Machine-learning estimates for materials that may not exist (not calculations):

At the ML-HSE06 + SOC level, the junction between Ga0.5625In0.4375As and Ga0.875In0.125As (substrate: InP(001)) shows a predicted Eg(In0.125Ga0.875As) of 0.61 eV.

At the ML-HSE06 + SOC level, the junction between AlSb0.8125As0.1875 and AlP (substrate: GaSb(001)) shows a predicted Eg(AlP) of 0.8 eV.

At the ML-HSE06 + SOC level, the junction between AlSb and In0.4375Ga0.5625As0.5625P0.4375 (substrate: GaAs(001)) shows a predicted Eg(In0.4375Ga0.5625As0.5625P0.4375) of 1.3 eV.

According to ML-HSE06 + SOC, the junction between Cd0.4375Mg0.5625S0.8125Te0.1875 and GaSb (substrate: GaSb(001)) has a predicted Eg(GaSb) of 0.62 eV.